Machine-learning estimates, not calculations

fcc Pt(110) on rock-salt KH(110) by ML-predicted r2SCAN+rVV10 (remark: this method failed a lab check: work of separation) => work of separation per unit area 2.1 J m⁻²
δ-Ni2Si(001) on hexagonal Be(0001) by ML-predicted r2SCAN+rVV10 => work of separation per unit area 3.3 J m⁻²
C15 YNi2(110) on cubic GaAs(110) by ML-predicted r2SCAN+rVV10 (remark: this method failed a lab check: work of separation) => work of separation per unit area 2.3 J m⁻²
cubic DyH2(111) on cubic Rb2PbCl6(111) by ML-predicted r2SCAN+rVV10 (remark: this method failed a lab check: work of separation) => work of separation per unit area 2 J m⁻²
tetragonal Hf5Te4(100) on orthorhombic InGaN2(100) [wurtzite (11-20)] by ML-predicted r2SCAN+rVV10 (remark: this method failed a lab check: work of separation) => work of separation per unit area 0.7 J m⁻²
Fm-3m Cu(100) on Pm-3m MgPd(111) by ML-predicted r2SCAN+rVV10 => work of separation per unit area 2.8 J m⁻²
orthorhombic Cu2SnTe3(101) on trigonal HfSe2(0001) by ML-predicted r2SCAN+rVV10 (remark: this method failed a lab check: work of separation) => work of separation per unit area 0.3 J m⁻²
A15 Nb3Te(110) on hexagonal Tc(10-10) by ML-predicted r2SCAN+rVV10 => work of separation per unit area 5 J m⁻²
hexagonal MoC(10-10) on L12 CuAu3(111) by ML-predicted r2SCAN+rVV10 => work of separation per unit area 2.7 J m⁻²
orthorhombic ZrSi(010) on trigonal SiTe2(0001) by ML-predicted r2SCAN+rVV10 => work of separation per unit area 1.2 J m⁻²
Pm-3n Nb3Ge(100) on Fm-3m ErAs(100) by ML-predicted r2SCAN+rVV10 => work of separation per unit area 2.1 J m⁻²
rock-salt HoS(100) on cubic TaN(100) by ML-predicted r2SCAN+rVV10 => work of separation per unit area 1.4 J m⁻²
monoclinic LuTaO4(11-1) on cubic OsSi(100) by ML-predicted r2SCAN+rVV10 => work of separation per unit area 1.4 J m⁻²
Cmcm CaAg(111) on P6222 NbSi2(10-11) by ML-predicted r2SCAN+rVV10 => work of separation per unit area 2 J m⁻²
CsCl-type NdCd(110) on cubic SrTiO3(110) by ML-predicted r2SCAN+rVV10 (remark: this method failed a lab check: work of separation) => work of separation per unit area 2.1 J m⁻²
tetragonal YSi2(001) on hexagonal MnAs(10-10) by ML-predicted r2SCAN+rVV10 => work of separation per unit area 1.6 J m⁻²
orthorhombic RuB2(001) on C49 ZrSi2(001) by ML-predicted r2SCAN+rVV10 => work of separation per unit area 3.6 J m⁻²
orthorhombic TiGe2(010) on hexagonal NbAu2(11-20) by ML-predicted r2SCAN+rVV10 => work of separation per unit area 3 J m⁻²
I4/mmm WSi2(101) on P6/mmm ZrB2(0001) by ML-predicted r2SCAN+rVV10 => work of separation per unit area 4.5 J m⁻²
tetragonal Zr3Ge(100) on cubic TbHg(100) by ML-predicted r2SCAN+rVV10 => work of separation per unit area 2.9 J m⁻²
tetragonal Sn(101) on tetragonal Th2N2Te(103) by ML-predicted r2SCAN+rVV10 (remark: this method failed a lab check: work of separation) => work of separation per unit area 0.9 J m⁻²
fcc Pt(111) on thortveitite-type In2Si2O7(010) by ML-predicted r2SCAN+rVV10 (remark: this method failed a lab check: work of separation) => work of separation per unit area 1.6 J m⁻²
orthorhombic CrB(010) on orthorhombic LaRh(010) by ML-predicted r2SCAN+rVV10 => work of separation per unit area 3.2 J m⁻²
Fm-3m HoTe(100) on Pnma IrSi(101) by ML-predicted r2SCAN+rVV10 => work of separation per unit area 1.9 J m⁻²